Estimated by a model fitted to DFT

crystal  functional  remark  result
film of NiSi2(110) [Fm-3m] on MoSi2(001) [I4/mmm]  estimated r2SCAN+rVV10  -  interface separation energy 2.28 J/m²
film of Zr2Ni(101) [I4/mcm] on Y5Ge3(10-10) [P6_3/mcm]  estimated r2SCAN+rVV10  -  interface separation energy 3.06 J/m²
Nb2O5(100)–Nb(110) interface  estimated r2SCAN+rVV10  this method failed a lab check: a work of adhesion's change between two substrates  work of interfacial separation per unit area 3 J/m²
film of PdF4(100) [Fdd2] on MoS2(0001) [R3m]  estimated r2SCAN+rVV10  -  interface separation energy 0.71 J/m²
Fm-3m Co2FeGa(111) on Pnma ZrGe(001)  estimated r2SCAN+rVV10  -  interface separation energy 3.85 J/m²
Fm-3m CeO2(111) on P-6c2 BaTiSi3O9(0001)  estimated r2SCAN+rVV10  -  interface separation energy 1.55 J/m²
Pm-3m FeRh(110) on I-42d CuGaS2(110)  estimated r2SCAN+rVV10  this method failed a lab check: work of separation  interface separation energy 2 J/m²
R-3m SrCN2(01-12) on P21/c LaTaO4(001)  estimated r2SCAN+rVV10  -  interface separation energy 1.42 J/m²
film of YSe(100) [Fm-3m] on Lu2Si2O7(110) [C2/m]  estimated r2SCAN+rVV10  this method failed a lab check: work of separation  interface separation energy 0.81 J/m²
HfSiO4(100)–La(111) interface  estimated r2SCAN+rVV10  this method failed a lab check: a work of adhesion's change between two substrates  work of interfacial separation per unit area 1.45 J/m²
film of Ag(100) [Fm-3m] on SrBi2Ta2O9(100) [Cmc2_1]  estimated r2SCAN+rVV10  this method failed a lab check: work of separation  interface separation energy 0.85 J/m²
film of NiSi3P4(102) [I-42m] on BeS(110) [F-43m]  estimated r2SCAN+rVV10  -  interface separation energy 0.25 J/m²
Pm-3m Ti3AlN(110) on P21/m ZrS3(001)  estimated r2SCAN+rVV10  this method failed a lab check: work of separation  interface separation energy 3.99 J/m²
film of Ge2As2Te5(0001) [P-3m1] on Cs2SnCl6(111) [Fm-3m]  estimated r2SCAN+rVV10  -  interface separation energy 0.23 J/m²
film of NbN(10-10) [P-6m2] on Rb2P3(111) [Fmmm]  estimated r2SCAN+rVV10  this method failed a lab check: work of separation  interface separation energy 0.78 J/m²
Pm-3m ScRh3(100) on C2/m CuAl(10-1)  estimated r2SCAN+rVV10  -  interface separation energy 5.1 J/m²